Machine-learning estimates, not calculations

According to surrogate HSE06, the O_i–V_Al center in sapphire (alumina) has a complex binding energy ((V_Al-O_i)^0 from V_Al^0 + O_i^0, energy released on pairing) of 2.57 eV.
At the surrogate HSE06 level, the V_N–Si_Ga center in hexagonal gallium nitride shows a complex binding energy ((Si_Ga-V_N)^0 from Si_Ga^+ + V_N^-, energy released on pairing) of 0.29 eV.
According to ML-HSE06, the S_O–Na_La center in hexagonal lanthanum oxide has a complex binding energy ((Na_La-S_O)^4+ from Na_La^2- + S_O^6+, energy released on pairing) of 3.38 eV.
At the ML-HSE06 level, the V_S–P_W center in tungstenite (tungsten disulfide) [P63/mmc, No. 194] shows a complex binding energy ((P_W-V_S)^- from P_W^- + V_S^0, energy released on pairing) of 0.23 eV.
According to ML-HSE06, the O_i–Ga_i center in InGaZnO4 (IGZO) [P2/m, No. 10] (ordered alloy phase) has a complex binding energy ((Ga_i-O_i)^+ from Ga_i^+ + O_i^0, energy released on pairing) of 2.75 eV.
According to ML-predicted HSE06, the Ni_i–V_Zr center in zircon (ZrSiO4) has a complex binding energy ((V_Zr-Ni_i)^2+ from V_Zr^0 + Ni_i^2+, energy released on pairing) of 3.59 eV.
At the estimated HSE06 level, the Cr_i–C_i center in zinc-blende gallium phosphide [F-43m, No. 216] shows a complex binding energy ((C_i-Cr_i)^2+ from C_i^+ + Cr_i^+, energy released on pairing) of 0.9 eV.
According to ML-HSE06, the Na_i–Sn_Hf center in monoclinic hafnium oxide has a complex binding energy ((Sn_Hf-Na_i)^- from Sn_Hf^2- + Na_i^+, energy released on pairing) of 0.75 eV.
According to ML-estimated HSE06, the Si_Cu–La_Cu center in Cu2O (cuprous oxide) [Pn-3m, No. 224] has a complex binding energy ((La_Cu-Si_Cu)^+ from La_Cu^0 + Si_Cu^+, energy released on pairing) of 0.88 eV.
At the surrogate HSE06 level, the H_i–Fe_i center in zinc-blende SiGe [F-43m, No. 216] (ordered alloy phase) shows a complex binding energy ((Fe_i-H_i)^+ from Fe_i^0 + H_i^+, energy released on pairing) of 0.59 eV.
According to ML-HSE06, the Na_Al–Ge_Al center in wurtzite aluminum nitride [P63mc, No. 186] has a complex binding energy ((Ge_Al-Na_Al)^2+ from Ge_Al^+ + Na_Al^+, energy released on pairing) of -0.11 eV.
At the ML-predicted HSE06 level, the Zn_Ga–In_Ga center in monoclinic gallium oxide shows a complex binding energy (neutral pair from neutral constituents, energy released on pairing) of 0.03 eV.